Q: What does ML-DFT (r2SCAN) give for LiS4ScSn (Pnma, no. 62) (remark: without LO-TO splitting)?
A: The ω_max(Γ) is 397 1/cm.

Task: estimate the ML-DD-RSH-CAM result for O-site C (C_O) in Ag2GeO2S (Cmc21, no. 36) (remark: further charges may be stable).
Answer: charge-state transition level (0/−) referenced to the VBM 1.65 eV

Q: What does ML-r2SCAN+rVV10 with HSE06 band edges give for monolayer TiS3 on Al(100) (remark: this method failed a lab check)?
A: The φBn is 0.10 eV.

Q: What does ML-DFT (r2SCAN) give for PtSn4 on zinc telluride (001)?
A: The interfacial energy is 0.59 J m-2.

Q: What does ML-r2SCAN+rVV10 with HSE06 band edges give for trirutile zinc antimonate (100) deposited on orthorhombic Ag2SiS3(110)?
A: The VBM of ZnSb2O6 relative to Ag2SiS3 is -2.62 eV.

Task: estimate the ML-DFT (r2SCAN) result for glassy Si0.61Ge0.39O0.706N0.863 (remark: a learned potential made the glass).
Answer: static relative permittivity εr 7.6

Task: estimate the ML-r2SCAN with HSE06 band edges result for Li-site Mg (Mg_Li) in CaLiSb (Pnma, no. 62) (in the growth that favours it most) (remark: further charges may be stable).
Answer: defect formation energy with EF halfway between the VBM and CBM 0.23 eV

Task: estimate the ML-DFT (r2SCAN) result for glassy 78.4SiO2-13.6Al2O3-8SrO (mol%) (remark: a learned potential made the glass).
Answer: predicted electronic gap counting tail states 4.65 eV

Task: estimate the ML-r2SCAN on a learned potential's paths result for Se vacancy migration in K6PbSe4 (P622, no. 177) (ion charge: -2, path: the easiest).
Answer: migration energy barrier 0.87 eV

Task: estimate the ML-hybrid DFT (HSE06) result for Ag4Bi4Cs4P2Zn5 (C2/c, no. 15).
Answer: predicted Eg 0.80 eV

Task: estimate the ML-r2SCAN+D3 result for glassy As33Ge10Si7Te42Se8 (remark: a learned potential made the glass).
Answer: predicted bandgap energy with band tails omitted 1.16 eV

Q: What does ML-r2SCAN+rVV10 with HSE06 band edges give for Fddd RuAl2(001) on Fm-3m PbF2(111)?
A: The VBM of RuAl2 relative to PbF2 is 3.96 eV.

Task: estimate the ML-r2SCAN+rVV10 result for the interface between aluminum(001) and Ta-terminated ditantalum nitride (10−11) (remark: this method failed a lab check).
Answer: work of separation (WoS) 3.95 J m-2

Q: What does ML-DFT (r2SCAN) give for CoZnSe2 (R3m)?
A: The incompressibility is 66 GPa.

Task: estimate the ML-DFT (r2SCAN) result for Na2O6PTa (Fdd2, no. 43).
Answer: electron effective mass m* 2.05 m₀

Task: estimate the ML-r2SCAN+rVV10 result for Ba2Cd3In5Se4Te6 (Pmc21, no. 26).
Answer: incompressibility 35.1 GPa